Neural-network predictions for real and hypothetical materials (not first-principles results):

With ML-r2SCAN+rVV10, we obtain for non-crystalline Ti0.45Si0.29W0.19Nb0.07Ox (remark: a learned potential made the glass) a formation energy of -2.90 eV atom⁻¹.

Calculations on non-crystalline As–Te–Se (4 at.% As, 28 at.% Te and 68 at.% Se) with ML-r2SCAN+rVV10 (remark: a learned potential made the glass) yield a formation energy of 0.10 eV atom⁻¹.

Calculations on non-crystalline Hf-Y-O-N (cation ratio Hf:Y = 51:49, N/(N+O) = 0.3) with ML-r2SCAN+rVV10 (remark: a learned potential made the glass) yield a formation energy of -3.15 eV atom⁻¹.

Calculations on non-crystalline Sn–Sb–Te–Se (12 at.% Sn, 49 at.% Sb, 9 at.% Te and 30 at.% Se) with ML-r2SCAN+rVV10 (remark: a learned potential made the glass) yield a formation energy of -0.08 eV atom⁻¹.